Estimated by a model fitted to DFT

compound & case & method & pairing energy (energy cost of separating the pair) for F_O^{1+} + Te_O^{1+} ⇌ (F_O-Te_O)^{2+} [eV] \\
\hline
B4 zinc(II) oxide & F_O–Te_O complex & ML-hybrid DFT (HSE06) & -0.13 \\